Ag2Al2Te3Se (C2, #5), Ag-site vacancy / ML-HSE06 (remark: further charges may be stable) / acceptor level (0/1-) above E_v 0.06 eV
AlSiO3 (P-31m, #162), substitutional F impurity at the O site / ML-r²SCAN with HSE06 band edges (remark: further charges may be stable) / acceptor level (0/1-) above E_v 4.88 eV
HfO2 (P21/c), Ta on Hf's site / ML-PBE0 (remark: further charges may be stable) / acceptor level (0/1-) above E_v 5.49 eV
Si3N4 (Fd-3m, #227), substitutional Cr impurity at the Si site / ML-HSE06 (remark: further charges may be stable) / acceptor level (0/1-) above E_v 3.00 eV